Machine-learning estimates, not calculations

Compound & Symmetry & System & Theory & Migration barrier [eV] \\
\hline
InP & - & migration of the W interstitial, charge state +1 & surrogate DFT (r2SCAN) & 0.98 \\
fluorite-type CaF$_{2}$ & - & diffusion of the $\mathrm{N_{F}}$-$\mathrm{V_{F}}$ complex, charge state -1 & ML-predicted DFT (r2SCAN) & 1.46 \\
β-Si$_{3}$N$_{4}$ & - & migration of the Mn interstitial, charge state +3 & ML-estimated DFT (r2SCAN) & 0.26 \\
orthorhombic Si$_{2}$N$_{2}$O & - & migration of the Hf interstitial, charge state +1 & estimated DFT (r2SCAN) & 1.15 \\
bixbyite Y$_{2}$O$_{3}$ & - & migration of the Cl interstitial, charge state -1 & ML-DFT (r2SCAN) & 1.54 \\
LiTaO3 & R3c & S migration by the vacancy mechanism, rhombohedral, on O's site, paired with a vacancy of O, charge 0 & ML-predicted DFT (r2SCAN) & 3.46 \\
ZnSe & - & migration of the Sn interstitial, charge state +1 & estimated hybrid DFT (HSE06) & 0.76 \\
zincblende BAs & - & diffusion of the $\mathrm{Cd_{B}}$-$\mathrm{V_{B}}$ complex, charge state -4 & estimated DFT (r2SCAN) & 3.87 \\